Predictions of a model fitted to DFT for real and hypothetical materials (not simulated directly)

According to ML-r²SCAN+U, orthorhombic Ca4TiO5 [No. 44] (temperature: 300 K) has a k_L (no isotope scattering) of 10.8 W/mK.

According to ML-HSE06, amorphous GeSbSe (atomic ratio Ge:Sb:Se = 49:17:34) (remark: a learned potential made the glass) has a predicted energy gap excluding band tails of 1.46 eV.

At the ML-r²SCAN+rVV10 level, amorphous In–Ga–Te–O (20.4 at.% In, 14.9 at.% Ga, 3.9 at.% Te and 60.8 at.% O) (remark: a learned potential made the glass) shows an elastic modulus (E) of 102 GPa.

At the ML-r2SCAN level, tetragonal SrPrSi4 [No. 119] shows a shear modulus μ of 46.7 GPa.